# Properties predicted by machine learning (not first-principles results)

[ML-r2SCAN+U] Mn4Y3SrO12 (space group Pm): bulk modulus = 175 GPa
[ML-r²SCAN] MgRhZn6 (space group P4/mmm): bulk modulus = 103 GPa
[ML-r2SCAN+rVV10] Pt2Ba6Si (space group Pnma): bulk modulus = 20 GPa
[ML-r²SCAN] Zr8ZnBi6SbSe2 (space group P63/mmc): bulk modulus = 88 GPa
[ML-r2SCAN+rVV10] BiZnCa2As (space group P4): bulk modulus = 42 GPa
[ML-r²SCAN] ZrPdSbAs (space group P63mc): bulk modulus = 108 GPa
[ML-r2SCAN+rVV10] ReMoSe2S2 (space group P-3m1): bulk modulus = 37 GPa
[ML-r2SCAN+rVV10] Hg3O6S (space group P3_121): bulk modulus = 53 GPa
[ML-r²SCAN] Pb4Be8Ba27N3 (space group P-43m): bulk modulus = 17 GPa
[ML-r²SCAN] Bi4CrV35S11 (space group I4/m): bulk modulus = 131 GPa
[ML-r2SCAN+rVV10] Ga5Ti2Zr (space group P4/mbm): bulk modulus = 121 GPa
[ML-r2SCAN+rVV10] Ca6PdSb2 (space group P-62m): bulk modulus = 39 GPa
[ML-r²SCAN] Ti3BN (space group Cmcm): bulk modulus = 200 GPa
[ML-r²SCAN] SrScAl4VPt13 (space group Cmm2): bulk modulus = 183 GPa
[ML-r²SCAN] RhZnAgF6 (space group P3m1): bulk modulus = 49 GPa
[ML-r²SCAN] Mn12Zr2P7 (space group P-6): bulk modulus = 105 GPa